Machine-learning estimates, not calculations

According to estimated r2SCAN+rVV10, SmSF(001) [P4/nmm] on top of Ba2BiSbO6(01-12) [R-3] has a work of separation of 0.6 J/m². At the estimated r2SCAN+rVV10 level, VIr3(111) [Pm-3m] on top of InGaSb2(100) [P-4m2] [zincblende (110)] (remark: this method failed a lab check: work of separation) shows a work of separation of 2.2 J/m². At the estimated r2SCAN+rVV10 level, R-3c LaCuO3(01-12) on P-43m Cu3VSe4(100) (remark: this method failed a lab check: work of separation) shows a work of separation of 1.2 J/m². According to estimated r2SCAN+rVV10, CdS(11-20) [P63mc] on top of Ba2ZnBi2(010) [Ibam] has a work of separation of 0.9 J/m². According to estimated r2SCAN+rVV10, Pm-3m KMnF3(100) on Pbam Bi2Al4O9(100) has a work of separation of 0.4 J/m². At the estimated r2SCAN+rVV10 level, ZrTe(11-20) [P-6m2] on top of SiTe2(0001) [P-3m1] shows a work of separation of 1.5 J/m². At the estimated r2SCAN+rVV10 level, YbIn(111) [Pm-3m] on top of TbHg(110) [Pm-3m] shows a work of separation of 1.9 J/m². According to estimated r2SCAN+rVV10, Ca2Nb2O7(110) [Fd-3m] on top of Pr2O2Se(0001) [P-3m1] has a work of separation of 0.9 J/m². According to estimated r2SCAN+rVV10, Pnma Sr3SiO(010) on Fm-3m KCl(100) has a work of separation of 0.4 J/m². At the estimated r2SCAN+rVV10 level, LaMg3(111) [Fm-3m] on top of V3S(101) [I-42m] shows a work of separation of 2.4 J/m². According to estimated r2SCAN+rVV10, P63/mmc Os(0001) on P3121 GaPO4(0001) (remark: this method failed a lab check: work of separation) has a work of separation of 2.3 J/m². At the estimated r2SCAN+rVV10 level, Si(100) [Fd-3m] on top of KTaO3(110) [Pm-3m] shows a work of separation of 1.7 J/m².